# Machine-learning estimates for known or invented materials (not simulated directly)

ML-r²SCAN run on Fe5MnCo6 (Cmmm) finished: free-carrier plasma frequency = 5.62 eV
ML-r²SCAN run on Sc₂Ag₃Zn₄ (P3̄m1) finished: free-carrier plasma frequency = 4.26 eV
ML-r²SCAN run on WV₂Be₄ (Immm) finished: free-carrier plasma frequency = 3.55 eV
ML-r²SCAN run on VPd₂B₆ (I4mm) finished: free-carrier plasma frequency = 3.36 eV
ML-r²SCAN run on NbPt₅ (Cmmm) finished: free-carrier plasma frequency = 4.13 eV
ML-r²SCAN run on VRhIr₂ (Cmcm) finished: free-carrier plasma frequency = 4.75 eV
ML-r²SCAN run on Y₂Sc₄Zn₃Rh (Pnma) finished: free-carrier plasma frequency = 1.84 eV
ML-r2SCAN+rVV10 run on Ga₃TiTe₄ (Immm) finished: free-carrier plasma frequency = 2.87 eV
ML-r²SCAN run on Sm₂PdTa₆ (P3̄m1) finished: free-carrier plasma frequency = 3.37 eV
ML-r²SCAN run on Y₂Ir₂Ge₃ (Amm2) finished: free-carrier plasma frequency = 3.53 eV
ML-r²SCAN run on Y₂Pd₅In (I4mm) finished: free-carrier plasma frequency = 3.48 eV
ML-r²SCAN run on Ga7Ag8Rh4 (I4/m) finished: free-carrier plasma frequency = 4.33 eV
ML-r²SCAN run on TaHf₃Sn₈ (P3m1) finished: free-carrier plasma frequency = 2.88 eV
ML-r²SCAN run on Y3TiPt8 (R3m) finished: free-carrier plasma frequency = 3.07 eV
ML-r²SCAN run on CuCdCr₄S₈ (F4̄3m) finished: free-carrier plasma frequency = 1.47 eV
ML-r2SCAN+rVV10, from the Fermi surface run on ZrAlSb₂ (Amm2) finished: direction-averaged plasma frequency = 3.96 eV
ML-r²SCAN run on Rh₃SnBi₂ (Cmcm) finished: free-carrier plasma frequency = 4.56 eV
ML-r²SCAN run on SrPdCu₁₀ (Pmmm) finished: free-carrier plasma frequency = 5.40 eV
ML-r²SCAN run on SrPd₈Zn₄ (I4/mmm) finished: free-carrier plasma frequency = 4.32 eV
ML-r²SCAN run on CuP2S4 (Fd-3m) finished: free-carrier plasma frequency = 2.27 eV
ML-r²SCAN run on La₇Pd₂Au₂ (Imm2) finished: free-carrier plasma frequency = 1.95 eV
ML-r²SCAN run on Ca₈Nb₃As₉Pd₇Rh₁₂ (Pmm2) finished: free-carrier plasma frequency = 2.35 eV
ML-r²SCAN run on PdMgZn₂ (Pmmn) finished: free-carrier plasma frequency = 6.96 eV
ML-r²SCAN run on LaYIr4C4 (I4/mmm) finished: free-carrier plasma frequency = 3.93 eV
ML-r²SCAN run on V₉In₄Co₂Pt₉ (Pmmm) finished: free-carrier plasma frequency = 2.43 eV
ML-r²SCAN run on BaAg₄Sb₂ (R3̄m) finished: free-carrier plasma frequency = 2.06 eV
ML-r²SCAN run on DyPd₃Ag₂ (P6/mmm) finished: free-carrier plasma frequency = 4.47 eV
ML-r²SCAN run on FePd₂Zn (I4/mmm) finished: free-carrier plasma frequency = 5.80 eV
ML-r²SCAN run on Rh₂MgGe (P4/mmm) finished: free-carrier plasma frequency = 4.63 eV
ML-r²SCAN run on CrFe2Co (C2/m) finished: free-carrier plasma frequency = 3.98 eV
ML-r²SCAN run on Cr2Ga3Fe23Cu6 (Cmcm) finished: free-carrier plasma frequency = 3.57 eV
ML-r²SCAN run on La₅ZnIn₄ (P4/mmm) finished: free-carrier plasma frequency = 2.91 eV